Neural-network predictions for possibly hypothetical materials.

When KInPH in P3m1 (at 300 K) is calculated with ML-r²SCAN, the κ_L at 100 nm grain size is 2.58 W m⁻¹ K⁻¹.